README: all listed values are machine-learned estimates of what the stated method would give and should not be cited as calculations or measurements. Some random noise has been added.

The surrogate HSE data give the E_b (isolated defects minus complex) for neutral defects for O on C's site next to W on Si's site in 4H-SiC (P63mc) as 2.1 eV.
The short answer is that the surrogate r2SCAN+rVV10 relaxed separation work (lower of the values for leaving the impurity on the film or on the substrate) for the molybdenum(110)/hafnium oxide (101) (tetragonal zirconia type) boundary decorated with 5.9 atoms of aluminum per square nanometre (remark: this method failed a lab check: a work of adhesion's change between two substrates) is 1.6 J m-2.
The surrogate HSE result for the interstitial binding energy (relative to the existing neutral cluster and a distant neutral interstitial, positive if bound) of the C4V complex in diamond-cubic Ge (Fd-3m) with an interstitial chromium atom attached is 3.3 eV.
As for a vacancy of As next to Pd on Al's site in zinc-blende AlAs (F-43m), the binding energy (positive if they attract) (between neutral defects) with surrogate HSE comes out at 2.0 eV.
The surrogate HSE prediction for the interstitial trapping energy (energy before capture minus energy after, neutral charge states throughout) of interstitial palladium held at a complex of one vacancy and four C on adjoining lattice sites in Ge is about 2.1 eV.
Using surrogate HSE, we find that the binding energy (positive if they attract) (between neutral defects) for a Ni–Re defect pair (Ni_i–Re_Ga) in zinc blende GaP is 1.1 eV.
Evaluating the segregation energy per atom (most stable interface position minus a position inside the semiconductor) for a-Zr$_{0.6}$Tm$_{0.4}$O$_{1.54}$N$_{0.17}$ on silicon(100) with the germanium-on-Si substitution at the interface (remark: an idealized interface; a learned potential made the glass) with surrogate r²SCAN gives about 0.12 eV.
With exchange and correlation described by surrogate HSE, the E_b (energy released on pairing) for neutral defects for a gold atom occupying a gallium lattice site complexed with a carbon atom occupying an arsenic lattice site (AuGa–CAs) in CuAu-I ordered In0.5Ga0.5As (compositionally ordered alloy) is 0.2 eV.
The surrogate r²SCAN result for the separation energy per unit area (after relaxation, impurity kept on the side that minimizes the energy) of the tin(100)/rock salt-type niobium carbide (001) stack with 1 ML of hydrogen between the layers (remark: not checked against measurements) is 0.27 J m-2.
The segregation energy (final minus initial energy as the dopant leaves the semiconductor interior for the best interface site) obtained with surrogate r²SCAN for an extra zinc atom between lattice sites at the cobalt monosilicide (FeSi type)/SiGe(100) interface (remark: an idealized interface) is -2.4 eV.
As for the Ga(Ge)–Cu(Ge) pair in Ge, the pair binding energy (neutral pair from neutral constituents, positive if bound) with surrogate HSE comes out at 0.3 eV.
Going by surrogate HSE, the binding energy (positive if they attract) (between neutral defects) for the complex formed by an interstitial manganese atom and a bismuth substitutional on germanium in zinc-blende SiGe (ordered alloy structure) should be 0.3 eV.
Next is interstitial Ag next to interstitial Al in zinc-blende SiGe (F-43m, an ordered alloy), where surrogate HSE puts the binding energy (positive if they attract) (between neutral defects) at about 0.4 eV.
Based on surrogate r2SCAN+rVV10, the work of separation (relaxed separated slabs minus the joined interface, per unit area, with the impurity on its preferred side) for ilmenite-type zinc metatitanate (0001) coated with iridium(111), with hydrogen at 7.9 atoms per nm² at the boundary (remark: this method failed a lab check: a work of adhesion's change between two substrates) is estimated at 0.8 J m-2.
